compound	symmetry	case	functional	remark	result
orthorhombic Ti-Pd-In compound TiPd5In4 (041)	Cmmm, No. 65	-	ML-r2SCAN	-	work function φ 4.4 eV
cubic IrSbSe	P213, No. 198	iridium vacancy defect (Vac_Ir)	ML-HSE06	further charges may be stable	E(+/0) - E_VBM 0.6 eV
tetragonal CaGe2Si2	I4/mmm, No. 139	-	ML-r2SCAN	without LO-TO splitting	top zone-centre optical mode 363 cm⁻¹
a-Zn0.8Sr0.2O gate dielectric on 4H-SiC	-	-	ML-r2SCAN with hybrid band edges	a learned potential made the glass; this method failed a lab check	conduction band offset (CBO, Zn0.8Sr0.2O1 relative to 4H-SiC) -1.6 eV